Machine-learning estimates for possibly hypothetical materials (not calculations)

| formula | theory | remark | electron injection barrier [eV] |
|---|---|---|---|
| YPd₃(110) on Ca₃WO₆(010) | ML-r2SCAN+rVV10 with HSE06 band edges | this method failed a lab check | 0.7 |
| Cu(100) on YNbO₄(221̄) | ML-r2SCAN+rVV10 with HSE06 band edges | this method failed a lab check | 1.2 |
| Im-3m Nb(111) on Fm-3m BaO(100) | ML-r2SCAN+rVV10 with HSE06 band edges | this method failed a lab check | 0.1 |
| ScS(100) on BaCu₂O₂(100) | ML-r2SCAN+rVV10 with HSE06 band edges | this method failed a lab check | 0.1 |